ML-r2SCAN+rVV10 gives Cs2LiAlAs2 (space group Ibam) an effective hole mass of 1.1 m₀.

ML-DFT-r2SCAN gives Ba2InO3F (space group No. 129) an effective hole mass of 0.9 m₀.

ML-r2SCAN+rVV10 gives C5H6N3NaO7 (space group No. 11) an effective hole mass of 7 m₀.

ML-r2SCAN+rVV10 gives Sc3SeBr7 (space group No. 156) an effective hole mass of 1.9 m₀.

ML-DFT-r2SCAN predicts that ThPdO4 (space group No. 88) has an effective hole mass of 4 m₀.

ML-DFT-r2SCAN predicts that AgTaF6 (space group No. 12) has an effective hole mass of 5 m₀.

ML-DFT-r2SCAN gives Zn4Be13S16 (space group C2) an effective hole mass of 0.8 m₀.

ML-r2SCAN+rVV10 gives Mg4Se3S (space group No. 215) an effective hole mass of 1.5 m₀.